Estimates from a network trained on simulations for known or invented materials

Bi(0001) on CaMoO4(112) (scheelite structure) by ML-r²SCAN+rVV10 with HSE06 band edges -> Schottky barrier height for electrons 0.7 eV
ErInO₃ in Pm3̄ by ML-r²SCAN+U -> modulus of rigidity (G) 65 GPa